Neural-network predictions for real and hypothetical materials (not simulated directly).

When PuPrCs<sub>2</sub>O<sub>6</sub> (space group Fm-3m) is calculated with ML-DFT-r2SCAN (remark: 4f levels left out), the predicted min. direct gap (incl. SOC) is 1.48 eV.